{"formula": "a-Ta2Si2O9/Ge7Sn interface", "xc": "ML-r2SCAN with hybrid band edges", "remark": "a learned potential made the glass; this method failed a lab check", "conduction band discontinuity ΔEc (positive if higher in the insulator) [eV]": 2.5}
{"formula": "NiMnFe", "sg": "Imma", "xc": "ML-r2SCAN", "formation energy [eV per atom]": -0.1}
{"formula": "amorphous Si54Ti24Y22 oxide", "xc": "ML-r2SCAN", "remark": "a learned potential made the glass", "formation energy [eV per atom]": -3.2}
{"formula": "beta-W", "case": "zirconium dissolved at low concentration", "xc": "ML-r2SCAN", "solution energy relative to the elemental solute [eV]": 0.5}
{"formula": "amorphous Mg2Ta2O7 on Si", "xc": "ML-r2SCAN with hybrid band edges", "remark": "a learned potential made the glass; this method failed a lab check", "conduction band discontinuity ΔEc (positive if higher in the insulator) [eV]": 1.2}
{"formula": "Y6MgAu", "sg": "P4/mmm", "xc": "ML-r2SCAN", "ωp [eV]": 2.2}
{"formula": "FrCsSeOF4", "sg": "P21/c", "xc": "ML-r2SCAN+rVV10", "me* [m_e]": 4}
{"formula": "Ga3Cu9Ge2Te13", "sg": "I-42m", "xc": "ML-r2SCAN", "remark": "without LO-TO splitting", "ω_max(Γ) [cm⁻¹]": 228}
{"formula": "amorphous TiO2–Ga2O3–SnO2 (49.7 mol% TiO2, 18.3 mol% Ga2O3, 32 mol% SnO2)", "xc": "ML-r2SCAN+rVV10", "remark": "a learned potential made the glass", "mass density ρm [g/cm³]": 5.1}
{"formula": "PtSn on an InAs(110) substrate", "xc": "ML-r2SCAN with HSE06 band edges", "remark": "this method failed a lab check", "φBn [eV]": -0.3}
{"formula": "Gd2MgGeO6", "sg": "R-3", "case": "T = 300 K", "xc": "ML-r2SCAN", "monoisotopic lattice thermal conductivity [W m⁻¹ K⁻¹]": 2.9}
{"formula": "Sb3Tl–a-Al2O3 interface", "xc": "ML-r2SCAN", "remark": "a learned potential made the glass", "work of separation with slabs frozen at the interface geometry [J m⁻²]": 0.3}
{"formula": "Sc2FeNi5Hg4 (105)", "sg": "I4/mmm", "xc": "ML-RPBE", "energy of nitrogen adsorption with the revised Perdew–Burke–Ernzerhof (RPBE) functional [eV]": -0.5}
{"formula": "HfZrGe (401)", "sg": "P4/mbm", "xc": "ML-r2SCAN", "E_vac − EF [eV]": 3.8}
{"formula": "TcFe2O4", "sg": "Imma", "xc": "ML-r2SCAN+U", "formation energy [eV per atom]": -1.6}
{"formula": "Ti alloyed with N (T = 750 K)", "xc": "ML-r2SCAN", "grain boundary segregation free energy [eV]": 0.0}
{"formula": "K2MgH4", "sg": "I4/mmm", "case": "Li at the Mg position", "xc": "ML-r2SCAN with HSE06 band edges", "remark": "further charges may be stable", "acceptor ionization energy (0/-) [eV]": 1.5}
{"formula": "YGaO3", "sg": "P-1", "xc": "ML-r2SCANh", "high-frequency dielectric constant ε∞": 3.4}
{"formula": "Cd2GeSiP4", "sg": "I-4", "case": "Al on Ge's site", "xc": "ML-r2SCAN with HSE06 band edges", "remark": "further charges may be stable", "acceptor ionization energy (0/-) [eV]": 0.0}
{"formula": "Ag2BeSnSe4", "sg": "I-42m", "case": "W at the Sn position", "xc": "ML-r2SCAN+rVV10 with HSE06 band edges", "remark": "further charges may be stable", "acceptor ionization energy (0/-) [eV]": 0.8}
{"formula": "amorphous Si56Te44 (at.%)", "xc": "ML-r2SCAN+rVV10", "remark": "a learned potential made the glass", "Young's modulus E [GPa]": 34}
{"formula": "β-In0.5Al1.5O3–β-Ga1.75In0.25O3 heterointerface grown on β-Al0.5Ga1.5O3(−201)", "xc": "an ML model of a dielectric-dependent hybrid+SOC", "remark": "this method failed a lab check", "valence band discontinuity ΔEv (positive if higher in the first layer) [eV]": -0.2}
{"formula": "CsGaH3", "sg": "C2/m", "xc": "ML-r2SCAN", "remark": "without LO-TO splitting", "ω_max(Γ) [cm⁻¹]": 1915}
{"formula": "amorphous HfO2-TiO2 (molar ratio 98:2)", "xc": "ML-r2SCAN+rVV10", "remark": "a learned potential made the glass", "formation energy [eV per atom]": -3.7}